ML-r²SCAN predicts that Cr12Fe6Si3Pt19 (I4/mmm) has a reflectance at a wavelength of 550 nm of 58.5 %. ML-r²SCAN gives dicobalt arsenide (Co$_2$As) (Pm$\bar{3}$n, No. 223) a reflectance at a wavelength of 550 nm of 56.1 %.